These calculated values have been blurred a little, so none is exact

The 1NN complex of C at a site normally held by O with the Al_Zr substitutional defect in monoclinic ZrO2 was studied in approximate HSE06, where its transition level below conduction band (+1/-3) equals 1.06 eV.

Within approximate HSE06, an interstitial H atom adjacent to the B-on-Mg substitution in B1 MgO (remark: at or just beyond a band edge in HSE06) is found to have a distance of the 0/-2 level below the conduction band of -0.42 eV.

The C_i defect immediately neighbouring the Al_Si substitutional defect in 4H-SiC was studied in approximate HSE06, where its +1/0 transition level relative to the CBM (downward) equals 1.55 eV.

The Cl_O-F_O pair in α-Al2O3 was studied in approximate HSE06, where its E_C − ε(+2/0) equals 1.68 eV.

The Ga-on-As substitution with As on the Ga sublattice as its nearest neighbour in zinc-blende GaAs [F-43m] was studied in approximate HSE06, where its 0/-2 thermodynamic level below the CBM equals 0.15 eV.

B on Si's site next to Zr on Si's site in α-quartz SiO2 was studied in approximate HSE06 (remark: the host may rearrange around B_Si–Zr_Si(+1)), where its distance of the +1/0 level below the conduction band equals 7.19 eV.

Zinc on the aluminum site next to the aluminum vacancy in wurtzite AlN [P63mc] was studied in approximate HSE06 (remark: Zn_Al–v_Al can rearrange into a lower defect), where its energy of the -2/-3 transition below the conduction band bottom equals 2.37 eV.

Within approximate HSE06, the N monovacancy and the S-on-N substitution on neighbouring sites in wurtzite GaN [P63mc] (remark: S_N–v_N(+4) may not be converged; at or just beyond a band edge in HSE06) is found to have a transition level below conduction band (+4/+2) of 3.13 eV.